Estimates, from a fitted model

compound | ML-estimated shear modulus [GPa]
Cs0.97Rb0.03 [Im-3m]: 0.75
Ti3Si0.52Ge0.48C2 [P63/mmc]: 134
Mo2S: 65
cubic Fe2GeSb [Fm-3m]: 48.7
B4AlO3: 103
ZrFeSe: 64
Zr2.71Ni2Sn0.29: 51
AgCdInSe3: 13.9